Machine-learning estimates for known or invented materials (not simulated directly).

Calculations on CsHfTe3 [C2/c, monoclinic] with ML-r²SCAN+rVV10 yield a formation energy from the elements of -1.1 eV/atom.
Calculations on a film of LaMg2(110) [Fd-3m] on Ca2Ta2O7(110) [Fd-3m] with ML-r²SCAN+rVV10 (remark: this method failed a lab check) yield an interfacial work of separation of 1.5 J/m2.
Calculations on NaLaS2 [R-3m] with ML-DFT (r2SCAN) yield a κ_L (avg., isotopically pure, 300 K, r2SCAN-BTE) of 2.8 W/m·K.
With ML-PBE0, we obtain for GaGeNbO6 [Cm, monoclinic] a low-frequency dielectric constant of 22.